Estimated by a model fitted to DFT

With ML-HSE06, we obtain for the Se–Nb complex (Se_O–Nb_Hf) in baddeleyite-type hafnium(IV) oxide a pairing energy (isolated defects minus complex) for (Nb_Hf-Se_O) (q = 0) formed from Nb_Hf (q = 0) + Se_O (q = 0) of 0.41 eV.